crystal & functional & remark & result \\
\hline
In0.5Al0.1875Ga0.3125As/GaSb on In0.5Al0.5As(001) & ML-HSE06 + spin-orbit coupling & this method failed a lab check & CBO (GaSb − In$_{0.5}$Al$_{0.1875}$Ga$_{0.3125}$As) 0.7 eV \\
Si0.46875Ge0.53125/Si on Si0.78125Ge0.21875(110) & ML-HSE06 + spin-orbit coupling & this method failed a lab check & CBO (Si − Si$_{0.46875}$Ge$_{0.53125}$) -0.2 eV \\